Calculated results with some random noise added

According to approximate HSE, the complex formed by a N dopant on an O site and a Sc-site vacancy (N$_{\mathrm{O}}$–V$_{\mathrm{Sc}}$) in cubic scandium oxide (Ia-3) has a (2+/+) double donor level below the conduction band of 3.65 eV.
At the approximate HSE level, the complex formed by a Mg dopant on an In site and a Mg dopant on an In site (Mg$_{\mathrm{In}}$–Mg$_{\mathrm{In}}$) in ZB indium phosphide (remark: the host may rearrange around Mg_In–Mg_In(0)) shows a (0/2-) transition level below the conduction band of 1.34 eV.
According to approximate HSE, the O self-interstitial (O$_{\mathrm{i}}$) in hexagonal lanthanum oxide (P-3m1) has a (0/2-) transition level below the conduction band of 2.78 eV.
At the approximate HSE level, the complex formed by a F dopant on an O site and a F dopant on an O site (F$_{\mathrm{O}}$–F$_{\mathrm{O}}$) in theta-alumina shows a (0/-) acceptor level below the conduction band of 0.01 eV.
At the approximate HSE level, N on Te's site next to a vacancy of Zn in ZnTe (F-43m) (remark: N_Te–v_Zn(+1) can rearrange into a lower defect; the host may rearrange around N_Te–v_Zn(+1); N_Te–v_Zn can rearrange into a lower defect) shows a (+/0) donor level below the conduction band of 2.31 eV.
According to approximate HSE, the complex formed by a Mg dopant on a Si site and the F interstitial (Mg$_{\mathrm{Si}}$–F$_{\mathrm{i}}$) in quartz (silica) (P3$_{2}$21) (remark: Mg_Si–F_i(0) can rearrange into a lower defect; Mg_Si–F_i(-1) can rearrange into a lower defect; Mg_Si–F_i can rearrange into a lower defect) has a (0/-) acceptor level below the conduction band of 5.39 eV.
According to approximate HSE, a hafnium–oxygen divacancy (V$_{\mathrm{Hf}}$–V$_{\mathrm{O}}$) in HZO (HfZrO$_{4}$) (Pc) (ordered alloy phase) has a (2-/3-) triple acceptor level below the conduction band of 0.71 eV.
At the approximate HSE level, the complex formed by a Be dopant on a B site and a C dopant on a N site (Be$_{\mathrm{B}}$–C$_{\mathrm{N}}$) in hexagonal boron nitride shows a (0/-) acceptor level below the conduction band of 2.84 eV.
According to approximate HSE, B on Si's site next to interstitial F in 4H-SiC (P63mc) (remark: B_Si–F_i can rearrange into a lower defect; at or just beyond a band edge in HSE06) has a (+/0) donor level below the conduction band of 3.02 eV.